tetragonal AcAgTe2 (space group P-421m, #113) by ML-GW (G0W0@r2SCAN) -> estimated bandgap energy 1.97 eV
B1 NaH (100)/rhombohedral NaInSe2 (11-20), coincidence cell 2 by ML-r2SCAN+rVV10 with HSE06 band edges -> valence band offset of the film with respect to the substrate -0.38 eV
cubic Ca3SnO (space group Pm-3m, #221), Cl_i center, optimal growth conditions for forming the defect by ML-r2SCAN with HSE06 band edges (remark: further charges may be stable) -> formation energy with the Fermi level at midgap 2.87 eV
GaPd5 (space group P-62m), (11-21) surface by ML-DFT (r2SCAN) -> r2SCAN E_ad(CO) -2.07 eV
amorphous SiN (atomic ratio Si:N = 53:47, mass density 2.884 g cm⁻³) by ML-r2SCAN+rVV10 (remark: a learned potential made the glass) -> tensile modulus 226 GPa
trigonal As12H24MgO2 (21-30) (space group P-3, #147), from the bulk band edges by ML-r2SCAN+rVV10 -> valence band maximum below the vacuum level 4.93 eV
tetragonal Zr4OGe (space group I41md, #109) by ML-hybrid DFT (HSE06) -> estimated bandgap energy 0.00 eV
monoclinic K2CdSiTe4 (space group C2, #5) by ML-r2SCAN+rVV10 -> E_f -0.71 eV per atom